Estimates, from a fitted model

For each compound: ML-estimated formation enthalpy [eV/atom]; ML-estimated melting point T_m [K]; ML-estimated polycrystalline bulk modulus [GPa]; ML-estimated Debye temperature [K]
NbAl0.9Cu1.1 is -0.30 1587 164 431
tetragonal caesium aluminium hydride (CsAlH4) [I4_1/a] is -0.31 526 9.4 189
orthorhombic H2I2MgO [Pnma] is -1.21 599 15.3 174
Mn2Ge is -0.18 1212 82 360
V2S5 is -0.83 1072 40.8 326
tetragonal La2Se2O9 [P4_12_12] is -2.21 1258 91 368
H4Br0.9Cl0.1N is -0.58 471 17.7 294
Gd5I3 is -1.09 1546 34.8 154
VGe is -0.34 1613 146 480
ZnBi2 is -0.02 537 40.6 142
NdBr3O9 is -0.70 690 37.7 257
TiGeO4 is -2.60 1575 215 675
cubic Al2Mo [Fm-3m] is -0.28 1865 153 496
KPrGeSeO6 is -2.23 1286 58 346
P0.9Sb0.1 is -0.03 902 32.2 301
tristrontium dinitride (Sr3N2) is -0.70 1527 61 292
Tm4N2O3 is -3.10 2348 151 384
monoclinic Sr2GaBiO6 [P2_1/c] is -2.31 1738 149 424
WIr2O5 is -1.23 1644 249 335
LaB is -0.38 1716 64 297
Co3As is -0.14 1270 154 354
iodine(III) fluoride (IF3) is -1.33 355 13.5 174
ErSn3I3Br3Cl3 is -1.17 629 19.4 132
Rb12Al3AsO13 is -2.15 1126 39.8 239
LuCo is -0.27 1609 100 276
KS4Cl is -0.61 496 12.9 193
Zr3SnO8 is -3.34 2316 192 527
Cl4Cr is -1.09 456 13.1 188
TiNi2Si is -0.66 1796 181 373
CsO3 is -0.68 573 15.9 152
CdGa2Sb3Cl17 is -1.12 438 12.7 157
CsMoNbO6 is -2.42 1409 57 297